Compound & Symmetry & Theory & First moment of the normalized phonon density of states [cm⁻¹] \\
\hline
NaAcSb2S2O11 & No. 148 & ML-r2SCAN & 413 \\
ZnSn(BO3)2 & No. 148 & ML-r2SCAN & 538 \\
LaPb3 & Pm-3m & ML-r2SCAN & 65.4 \\
MgAl2Ge2O8 & No. 147 & ML-r2SCAN & 454 \\
Dy2HgTe4 & No. 227 & ML-r2SCAN+rVV10 & 92 \\
ZrTa3CdMo2O14 & No. 129 & ML-r2SCAN+U & 353 \\
Ru2BiSn & No. 122 & ML-r2SCAN+rVV10 & 139 \\
BaAgGeP & No. 129 & ML-r2SCAN & 131 \\
Y2Ge2O7 & P-1 & ML-r2SCAN+U & 380 \\
BiMnSbO6 & No. 163 & ML-r2SCAN+U & 370 \\
K2CuNpO6 & No. 87 & ML-r2SCAN+U & 287 \\
BiZnInF6 & No. 149 & ML-r2SCAN & 196 \\
Sr3CaB8O16 & P-1 & ML-r2SCAN & 584 \\
SnCuIn2Te4 & No. 82 & ML-r2SCAN+rVV10 & 100 \\
CuGaCl6 & No. 148 & ML-r2SCAN+U & 182 \\
SrCuGe & No. 216 & ML-r2SCAN & 119 \\